{"compound": "Ga2Rh3Si5", "space_group": "C2, monoclinic", "method": "ML-DFT-r2SCAN", "intraband plasma frequency [eV]": 2.77}
{"compound": "Au3ZrPt4", "space_group": "P4/mmm, tetragonal", "method": "ML-DFT-r2SCAN", "intraband plasma frequency [eV]": 4.69}
{"compound": "Zr3Cu5", "space_group": "I4/mmm", "method": "ML-DFT-r2SCAN", "intraband plasma frequency [eV]": 2.99}
{"compound": "VNbPt6", "space_group": "P4/mmm, tetragonal", "method": "ML-DFT-r2SCAN", "intraband plasma frequency [eV]": 2.99}
{"compound": "IrPdZn", "space_group": "F-43m", "method": "ML-DFT-r2SCAN", "intraband plasma frequency [eV]": 6.53}
{"compound": "Se8Cr3", "space_group": "P63mc", "method": "ML-DFT-r2SCAN", "intraband plasma frequency [eV]": 1.15}
{"compound": "Mg2Zr3Cu", "space_group": "P4mm, tetragonal", "method": "ML-DFT-r2SCAN", "intraband plasma frequency [eV]": 3.30}
{"compound": "TaRh3Sc2", "space_group": "P4/mmm, tetragonal", "method": "ML-DFT-r2SCAN", "intraband plasma frequency [eV]": 5.07}
{"compound": "MnGa", "space_group": "P4/mmm", "method": "ML-DFT-r2SCAN", "intraband plasma frequency [eV]": 3.93}
{"compound": "Mg3HgSbPC2", "space_group": "Pmmn, orthorhombic", "method": "ML-DFT-r2SCAN", "intraband plasma frequency [eV]": 3.16}
{"compound": "Sr3Ca2", "space_group": "R3c, rhombohedral", "method": "ML-DFT-r2SCAN", "intraband plasma frequency [eV]": 1.70}
{"compound": "VRh6Ga", "space_group": "P4/mmm, tetragonal", "method": "ML-DFT-r2SCAN", "intraband plasma frequency [eV]": 4.78}